Surrogate-model predictions

baddeleyite-type HfO2, first-neighbour pair formed by a single W atom replacing Hf and an extra Ni atom between lattice sites by surrogate HSE06 => binding energy of the complex formed via W_Hf(+2) + Ni_i(+1) → W_Hf–Ni_i(+3) -0.25 eV
3C-SiC [F-43m], complex of platinum at a silicon site and a zinc atom occupying a silicon site by ML-estimated HSE06 => neutral binding energy 0.88 eV
θ-Al2O3, C_O-Na_i complex by ML-estimated HSE06 (remark: shallow levels aren't counted) => +5/+4 transition level relative to the CBM (downward) 5.78 eV